A machine-learned model estimated all of the following values to approximate the stated functional; they are not calculations or measurements. Some random noise has been added.

The value we adopt for the ML-r2SCAN meta-GGA work of separation of TaN-terminated ε-TaN-type TaN(11-21) coated with Cr(110), with F at 7.1 atoms per nm² at the boundary (remark: not checked against measurements) is 1.59 J/m².
Method: ML-HSE06 hybrid DFT; property: binding energy (positive if they attract) (between neutral defects); structure: a defect pair of a Ge-on-Ti substitution and a Co-on-Ti substitution in anatase titanium dioxide (I4₁/amd); value: about 0.64 eV.
We report the ML-r2SCAN meta-GGA segregation energy (energy change on moving the dopant from inside the semiconductor to its most stable interface site) for B occupying one Si site at the interface between Mo2C (ζ-Fe2N type) and Si(110) (remark: an idealized interface) as -0.9 eV.
For the N-on-Si substitution where TiAl3 meets Si(001) (remark: an idealized interface), the bulk-to-interface transfer energy (dopant energy at the best interface site minus that in the semiconductor) expected from ML-r2SCAN meta-GGA is -2.6 eV.
The ML-HSE06 hybrid DFT functional places the binding energy (neutral defects, positive = bound) for a P-on-O substitution adjacent to the W interstitial in tetragonal O3SrTi at 3.86 eV.
The short answer is that the ML-HSE06 hybrid DFT complex binding energy (positive = bound) for neutral pair from neutral constituents for the Na_Si-Hf_i associate in Si (silicon) is 2.8 eV.
Note that the ML-r2SCAN meta-GGA film-substrate work of separation (including relaxation, with the impurity remaining on the surface where it is more stable) for the Pb(001)/NiSi(111) stack with 1.33 ML of N between the layers (remark: not checked against measurements) is about 0.5 J/m².
Going by ML-HSE06 hybrid DFT, the binding energy (positive if they attract) (between neutral defects) for In on Ge's site next to interstitial Co in zinc-blende SiGe (F-43m, an ordered alloy) should be about 1.41 eV.
In this work, the segregation energy (final minus initial energy as the dopant leaves the semiconductor interior for the best interface site) for an interface between Tl (hcp) and Ge(001) containing Sn on the Ge sublattice (remark: an idealized interface) at the ML-r2SCAN meta-GGA level is -0.6 eV.
We report the ML-HSE06 hybrid DFT binding energy (positive if they attract) (between neutral defects) for the $\mathrm{F_{i}}$–$\mathrm{W_{i}}$ pair in cubic CaF$_{2}$ as 6.3 eV.
Using ML-r2SCAN meta-GGA, we find that the relaxed film-substrate work of separation for the Co(0001)/Ta2O5(100) interface with Cl at 10.0 atoms per nm² (remark: not checked against measurements) is 0.1 J/m².
Property: work of separation (relaxed, with the impurity staying on whichever surface gives the lower energy); system: the interface between Rh(111) and Hf-terminated SrHfO3(101) containing P at 1/4 monolayer coverage (remark: this method failed a lab check: a work of adhesion's change between two substrates); ML-r²SCAN+rVV10 value: 1.08 J/m².
The ML-HSE06 hybrid DFT data give the incremental interstitial binding energy for a complex of one vacancy and two S on adjoining lattice sites in diamond-cubic germanium with an extra Zn atom between lattice sites attached (remark: all defects neutral) as about 3.3 eV.
Our ML-r2SCAN meta-GGA estimate of the relaxed work of adhesion for the Au(111)/baddeleyite-type HfO2(-111) stack with S at a coverage of 0.17 ML between the layers (remark: not checked against measurements) is 0.2 J/m².
With exchange and correlation described by ML-HSE06 hybrid DFT, the interstitial binding energy (relative to the existing neutral cluster and a distant neutral interstitial, positive if bound) for Si-I containing an extra Nb atom between lattice sites attached to a dopant-vacancy complex of composition In4V is 1.2 eV.
For the binding energy Eb for neutral defects (positive means attraction) of the complex formed by a P atom occupying an In lattice site and an O vacancy in cubic indium oxide, ML-HSE06 hybrid DFT yields -0.3 eV.
